| Crystal | Symmetry | Method | Remark | Result |
|---|---|---|---|---|
| La4Mg3Al | P4/mmm | ML-r2SCAN meta-GGA | - | interband ε2 (5 eV) 4.2 |
| interface between CuPd(110) and PtCoO2(01−12) (delafossite structure) | - | ML-r2SCAN+rVV10 | this method failed a lab check | contact angle 79 degrees |
| Nb8Co5W35 | No. 65 | ML-r2SCAN meta-GGA | - | elastic constant (C12) 189 GPa |
| BaNiPd2Ag4 | No. 166 | ML-r2SCAN meta-GGA | - | interband ε2 (3 eV) 9 |
| ScGeTe3 | R-3 | ML-r2SCAN+rVV10 | - | widest phonon gap 38 cm-1 |
| Cu2MnHfS4 | No. 15 | ML-r2SCAN + spin-orbit coupling | - | r2SCAN gap with the coupling 1.2 eV |
| LiGaTi2O6 | No. 8 | ML-r2SCAN meta-GGA | - | estimated least direct gap with spin-orbit coupling 3.6 eV |
| PrCo2Ru8 | No. 55 | ML-r2SCAN meta-GGA | - | rms Fermi velocity 2.2 ×10⁵ m/s |